amorphous Hf53Mg30Ti12Ni5 oxide was studied in ML-r2SCAN+rVV10 (remark: a learned potential made the glass), where its density equals 7.3 g/cm^3. A (110) slab of Ti2Ge (space group I4/mcm) was studied in ML-r2SCAN, where its surface energy γ equals 2.3 J/m2. Within ML-r2SCAN, a (11-20) slab of Ir2HfSn (space group P63/mmc) is found to have an E_vac − EF of 4.5 eV. Al3Mg on an a-HfSiO4 substrate was studied in ML-r2SCAN (remark: a learned potential made the glass), where its ideal work of separation with unrelaxed surfaces equals 1.4 J/m2.